InAlP (25% In)/InAlAs (37.5% In) heterojunction, coherently strained to (001)-oriented GaAs by ML-HSE06 + SOC (remark: this method failed a lab check) -> valence-band offset (In$_{0.25}$Al$_{0.75}$P minus In$_{0.375}$Al$_{0.625}$As) -0.64 eV
CdS/Al0.6875Ga0.3125As0.625P0.375 on InP(001) by ML-HSE06 + SOC (remark: this method failed a lab check) -> valence-band offset (CdS minus Al$_{0.6875}$Ga$_{0.3125}$As$_{0.625}$P$_{0.375}$) -1.17 eV